Learned estimates of DFT results for real and hypothetical materials

ML-r2SCAN+rVV10 with HSE06 band edges run on Im-3m Ta(110) on I4/mmm SnF4(001) (remark: this method failed a lab check) finished: barrier height ΦBn = 0.1 eV
ML-DFT (r2SCAN) run on Sr5Ga2 (C2/c), (010) surface finished: surface energy γ = 0.5 J m-2
ML-DFT (r2SCAN) run on largely disordered MgTa on amorphous HfSiO4 (remark: a learned potential made the glass) finished: ideal work of separation with unrelaxed surfaces = 2.3 J m-2
ML-DFT (r2SCAN) run on Li2TiO3 (C2/c) finished: static k value = 35